Surrogate-model predictions

{"compound": "polar orthorhombic HfO2", "system": "vacancy of Hf next to interstitial O", "method": "ML-HSE06", "binding energy for all-neutral constituents [eV]": 2.22}
{"compound": "4H-SiC", "system": "complex of an O_Si substitution and Zr replacing a Si atom", "method": "ML-estimated HSE06", "binding energy evaluated at the valence band's top [eV]": 0.67}
{"compound": "beta-Ga2O3", "space_group": "C2/m", "system": "Si on Ga's site next to interstitial Cl", "method": "surrogate HSE06", "stabilization energy of the pair in Si_Ga(+1) + Cl_i(0) → Si_Ga–Cl_i(+1) [eV]": 0.01}